Approximate values from a learned model for materials that may not exist (not first-principles results)

At the ML-r2SCAN level, amorphous Co51B26P15Zr8 (remark: a learned potential made the glass; the modulus is about 15% above a fully relaxed glass's) shows a Young modulus of 194 GPa.
According to ML-r²SCAN+rVV10, B96Y4 glass (density 3.284 g/cm³) (remark: a learned potential made the glass) has a Young modulus of 612 GPa.
At the ML-r²SCAN+rVV10 level, BaO-SrO glass (36 mol% SrO, balance BaO) (remark: a learned potential made the glass) shows a Young modulus of 39.0 GPa.
According to ML-r²SCAN+rVV10, amorphous Al55Ca37Mg8 oxide (remark: a learned potential made the glass) has a Young modulus of 99 GPa.
At the ML-r²SCAN+rVV10 level, amorphous Mg58Si28Zr14 oxynitride with 32% N (remark: a learned potential made the glass) shows a Young modulus of 133 GPa.
At the ML-r²SCAN+rVV10 level, amorphous Mo90Bi10 oxide (remark: a learned potential made the glass) shows a Young modulus of 40.4 GPa.
At the ML-r²SCAN+rVV10 level, S73Ge13As9Sb5 glass (remark: a learned potential made the glass) shows a Young modulus of 13.1 GPa.
According to ML-r²SCAN+rVV10, Ta2O5-ZnO-In2O3 glass (molar ratio 52.1:34.7:13.2) (remark: a learned potential made the glass) has a Young modulus of 96 GPa.
According to ML-r²SCAN+rVV10, Si0.88Ba0.12O1.46N0.28 glass (remark: a learned potential made the glass) has a Young modulus of 77 GPa.
At the ML-r²SCAN+rVV10 level, C94Te6 glass (density 3.146 g/cm³) (remark: a learned potential made the glass) shows a Young modulus of 610 GPa.
At the ML-r²SCAN+rVV10 level, La2O3-doped Sc2O3 glass (10 mol% La2O3) (remark: a learned potential made the glass) shows a Young modulus of 130 GPa.
According to ML-r²SCAN+rVV10, Si89Y11 glass (density 2.435 g/cm³) (remark: a learned potential made the glass) has a Young modulus of 110 GPa.
At the ML-r²SCAN+rVV10 level, amorphous B59Al36Hf5 oxide (remark: a learned potential made the glass) shows a Young modulus of 70 GPa.
At the ML-r²SCAN+rVV10 level, amorphous Al53Ti36Si11 oxynitride with 27% N (remark: a learned potential made the glass) shows a Young modulus of 157 GPa.
At the ML-r2SCAN level, amorphous Fe56Nb14Si19B11 (remark: a learned potential made the glass; the modulus is about 15% above a fully relaxed glass's) shows a Young modulus of 166 GPa.
At the ML-r²SCAN+rVV10 level, HfO2-doped TiO2 glass (9 mol% HfO2) (remark: a learned potential made the glass) shows a Young modulus of 127 GPa.
At the ML-r²SCAN+rVV10 level, amorphous Al56B29Ba15 oxynitride with 48% N (remark: a learned potential made the glass) shows a Young modulus of 105 GPa.
According to ML-r²SCAN+rVV10, SiO2-Bi2O3 glass (molar ratio 92.5:7.5) (remark: a learned potential made the glass) has a Young modulus of 59 GPa.
At the ML-r²SCAN+rVV10 level, amorphous Sn40In37S23 oxide (remark: a learned potential made the glass) shows a Young modulus of 92 GPa.
According to ML-r²SCAN+rVV10, amorphous Fe48H52 at 2.033 g/cm³ (remark: a learned potential made the glass) has a Young modulus of 149 GPa.
At the ML-r²SCAN+rVV10 level, Ta2O5-PbO glass (molar ratio 75.4:24.6) (remark: a learned potential made the glass) shows a Young modulus of 77 GPa.
According to ML-r²SCAN+rVV10, Ge0.67Ga0.22Ta0.11O0.78N0.78 glass (remark: a learned potential made the glass) has a Young modulus of 109 GPa.
According to ML-r²SCAN+rVV10, amorphous Ta32Ni30Nb24Ge14 oxide (remark: a learned potential made the glass) has a Young modulus of 84 GPa.
At the ML-r²SCAN+rVV10 level, amorphous Al48Si28Cu24 oxynitride with 83% N (remark: a learned potential made the glass) shows a Young modulus of 197 GPa.
At the ML-r²SCAN+rVV10 level, Si0.67Al0.33O1.04N0.53 glass (remark: a learned potential made the glass) shows a Young modulus of 146 GPa.
At the ML-r²SCAN+rVV10 level, amorphous Si72In12Sn9Sb7 oxide (remark: a learned potential made the glass) shows a Young modulus of 68 GPa.
According to ML-r²SCAN+rVV10, amorphous Al44Ge35Na16Ti5 oxide (remark: a learned potential made the glass) has a Young modulus of 86 GPa.
According to ML-r²SCAN+rVV10, Se50S38Ge12 glass (remark: a learned potential made the glass) has a Young modulus of 11.1 GPa.
At the ML-r²SCAN+rVV10 level, amorphous As20Se75S5 (remark: a learned potential made the glass) shows a Young modulus of 12.8 GPa.
According to ML-r2SCAN, amorphous Co29Fe50B21 (remark: a learned potential made the glass; the modulus is about 15% above a fully relaxed glass's) has a Young modulus of 180 GPa.
At the ML-r²SCAN+rVV10 level, amorphous Mg51Si49 oxynitride with 39% N (remark: a learned potential made the glass) shows a Young modulus of 142 GPa.
At the ML-r²SCAN+rVV10 level, Si62N33O5 glass (density 2.504 g/cm³) (remark: a learned potential made the glass) shows a Young modulus of 152 GPa.